Approximate values from a learned model for possibly hypothetical materials.

With ML-r2SCAN+rVV10, we obtain for Nb3N2 (I4/mmm) a shear modulus of 133 GPa. Calculations on Sr3Ca2MgAg3F15 (P4/mmm) with ML-r2SCAN yield a shear modulus of 24.4 GPa. With ML-r2SCAN, we obtain for Al2V6Mo5Pt3 (I4/mmm) a shear modulus of 100 GPa. Calculations on Sc2TaZn (P4/mmm) with ML-r2SCAN yield a shear modulus of 45.7 GPa. With ML-r2SCAN, we obtain for DyAl2Si2 (P-3m1) a shear modulus of 47.5 GPa. With ML-r2SCAN+U, we obtain for RaAc2MnO5 (I4/mcm) a shear modulus of 52 GPa. Calculations on Ba3Al2ZrO8 (P-3m1) with ML-r2SCAN yield a shear modulus of 58 GPa. With ML-r2SCAN+rVV10, we obtain for Mg2Sn2AsP3 (R-3) a shear modulus of 25.7 GPa. With ML-r2SCAN+rVV10, we obtain for La6GeAs3P2 (C2/m) a shear modulus of 36.2 GPa. Calculations on MgAg3Bi (Cmcm) with ML-r2SCAN+rVV10 yield a shear modulus of 18.6 GPa. With ML-r2SCAN, we obtain for TaV9O (P4/mmm) a shear modulus of 64 GPa. Calculations on Mn2Ta2N3 (R-3m) with ML-PBEsol yield a shear modulus of 144 GPa. Calculations on Mn5Co (C2/m) with ML-r2SCAN yield a shear modulus of 62 GPa. Calculations on Ba3Ru4Ga4 (I-43m) with ML-r2SCAN yield a shear modulus of 38.0 GPa. With ML-r2SCAN, we obtain for Hf4Mn2O (Fd-3m) a shear modulus of 84 GPa. With ML-r2SCAN, we obtain for Ca2RhIr3P4 (P-4m2) a shear modulus of 62 GPa. With ML-r2SCAN+rVV10, we obtain for Ba4SbAsO (Cmcm) a shear modulus of 22.4 GPa. With ML-r2SCAN, we obtain for Sc4Hf3O12 (P1) a shear modulus of 86 GPa. Calculations on Rh2HfSb (P-4) with ML-r2SCAN yield a shear modulus of 48.3 GPa. With ML-r2SCAN, we obtain for AgAu4 (P4/mmm) a shear modulus of 21.1 GPa. With ML-r2SCAN+rVV10, we obtain for Sr3Li2Ca2Pu5Cu3Se15 (Cc) a shear modulus of 28.9 GPa. With ML-r2SCAN, we obtain for Sc5Zn9 (R-3m) a shear modulus of 54 GPa. With ML-r2SCAN, we obtain for Ba2Zn5Ag4Rh (P63/mmc) a shear modulus of 20.2 GPa. Calculations on Al3CoGa3Ge2 (P-62m) with ML-r2SCAN yield a shear modulus of 43.6 GPa.